Machine-learning estimates, not calculations

Q: What does estimated HSE06 give for the 1NN complex of one Si atom in place of a host Ge atom with Cd substituting for Ge in alpha-quartz GeO2 (space group P3121)?
A: The binding energy (attraction positive) for Cd_Ge(+1) + Si_Ge(0) → Cd_Ge–Si_Ge(+1) is 0.49 eV.

Q: What does ML-predicted HSE06 give for Y on La's site next to interstitial Cr in hexagonal La2O3 (space group P-3m1)?
A: The pair binding energy at total charge 0 is 0.28 eV.

Q: What does ML-estimated HSE06 give for a complex of a Cu interstitial and interstitial N in diamond cubic Si (remark: shallow levels aren't counted)?
A: The CBM-referenced depth of ε(+2/+1) is 1.13 eV.

Task: estimate the estimated r2SCAN result for Ta_i with charge +2 in Y3Al5O12 (space group Ia-3d) (garnet).
Answer: kinetic barrier to long-range diffusion 1.48 eV

Task: estimate the estimated r2SCAN result for vacancy-mediated nitrogen diffusion in HfO2 (space group P21/c) (monoclinic, on O's site, paired with a vacancy of O, charge +3).
Answer: long-range migration barrier 2 eV

Q: What does ML-estimated HSE06 give for Be on Al's site next to Ta on La's site in rhombohedral LaAlO3?
A: The binding energy for E_F pinned at mid-gap is 0.58 eV.

Task: estimate the estimated HSE06 result for Br on O's site next to Li on Al's site in sapphire (Al2O3).
Answer: binding energy (positive if they attract) (Fermi level at mid-gap) 1.71 eV

Q: What does estimated HSE06 give for the Ge_Al substitutional defect directly beside a single Na interstitial in w-AlN (remark: shallow levels aren't counted)?
A: The energy of the 0/-1 transition below the conduction band bottom is 0.18 eV.

Task: estimate the ML-estimated HSE06 result for a nearest-neighbor pair of Ti replacing a Ga atom and Si replacing a Ga atom in wurtzite GaN (remark: shallow levels aren't counted).
Answer: thermodynamic charge transition level (+2/+1) from the valence band 2.35 eV

Q: What does ML-HSE06 give for an interstitial Fe atom in the first coordination shell of a single B atom replacing Cd in zinc-blende CdTe (remark: shallow levels aren't counted)?
A: The +3/+2 charge-state transition energy above the VBM is 0.15 eV.

Q: What does ML-r2SCAN give for Pd on Au moving with a neighbouring V_Au in Au (space group Fm-3m) (fcc)?
A: The rate-limiting migration barrier is 0.93 eV.

Q: What does surrogate HSE06 give for interstitial B paired with K at an interstitial site at nearest-neighbour distance in BN (space group F-43m) (remark: shallow levels aren't counted)?
A: The +1/0 charge-state transition energy above the VBM is 3.63 eV.

Q: What does ML-HSE06 give for the 1NN complex of Sc at a site normally held by Si with the V_O defect in low quartz (SiO2)?
A: The binding energy, neutral complex from neutral partners is 2.83 eV.

Task: estimate the ML-HSE06 result for As in place of one O atom next to substitutional Ti on the Zr sublattice in monoclinic ZrO2.
Answer: binding energy (attraction positive) for As_O(+1) + Ti_Zr(0) → As_O–Ti_Zr(+1) 0.92 eV

Task: estimate the estimated HSE06 result for the nearest-neighbour pair of a single Si atom replacing In and S occupying one O site in c-In2O3 (remark: shallow levels aren't counted).
Answer: +7/+5 level, VBM-referenced 0.43 eV

Task: estimate the ML-predicted HSE06 result for Sr on the In site next to the In vacancy in CuAu-I ordered InGaAs2 (an ordered alloy).
Answer: reaction energy gain for Sr_In(-1) + v_In(0) + h⁺ → Sr_In–v_In(0) 0.89 eV

Q: What does ML-estimated HSE06 give for Br on O's site next to interstitial H in HfZrO4 (space group Pc) (an ordered alloy)?
A: The binding energy (positive if they attract) (Fermi level at mid-gap) is 0 eV.

Q: What does ML-predicted HSE06 give for I on O's site next to Si on Ga's site in β-Ga2O3 (remark: shallow levels aren't counted)?
A: The +5/+4 ionization level above the VBM is 0.08 eV.

Task: estimate the surrogate HSE06 result for the 1NN complex of one Cl atom in place of a host C atom with Sn at a site normally held by C in 4H-SiC (space group P63mc).
Answer: pair binding energy (Cl_C(0) + Sn_C(0) → Cl_C–Sn_C(0)) 0.17 eV

Q: What does ML-estimated r2SCAN give for Ag migration by the interstitial mechanism in ZnS (space group F-43m) (zinc-blende, charge +2)?
A: The hopping barrier for long-range diffusion is 0.44 eV.

Task: estimate the ML-HSE06 result for a single S atom replacing Ge as a nearest neighbour of Mg on the Ge sublattice in germanium.
Answer: binding energy in the neutral charge state 2.71 eV

Task: estimate the ML-predicted HSE06 result for a Cd atom occupying a Si site next to Mg replacing a Si atom in zircon-type ZrSiO4 (remark: shallow levels aren't counted).
Answer: -3/-4 charge-state transition energy above the VBM 2.8 eV

Q: What does ML-estimated HSE06 give for the Ba_B-Zr_B complex in cubic BAs (remark: shallow levels aren't counted)?
A: The location of ε(+1/0) above the valence band edge is 0.78 eV.

Task: estimate the ML-HSE06 result for a complex of an extra, interstitial N atom and a Na_i interstitial in cubic Y2O3 (remark: shallow levels aren't counted).
Answer: location of ε(+1/0) above the valence band edge 2.24 eV